Neural-network predictions for real and hypothetical materials (not first-principles results)

| compound | space group | functional | direct absorption at 589 nm [per μm] |
|---|---|---|---|
| LuB3S6 | P1 | ML-r²SCAN shifted to the HSE06 gap + SOC | 0.0 |
| Na5CrBr8 | Cmmm, #65 | ML-r²SCAN+U+rVV10 shifted to the HSE06 gap | 0.0 |
| Al6CdHg2H24 | Cm, #8 | ML-r²SCAN+rVV10 shifted to the HSE06 gap | 0.0 |
| Cd3As2O6 | C2/m, #12 | ML-r²SCAN shifted to the HSE06 gap | 0.0 |
| NaBaAlWO6 | P-1, #2 | ML-r²SCAN shifted to the HSE06 gap + SOC | 0.0 |
| ZnO2 | Pbca | ML-r²SCAN shifted to the HSE06 gap | 0.0 |
| Ba3Sr3Ti2O10 | P4/ncc | ML-r²SCAN shifted to the HSE06 gap | 0.0 |
| RbLiZnBr4 | P2_1/m, #11 | ML-r²SCAN+rVV10 shifted to the HSE06 gap | 0.0 |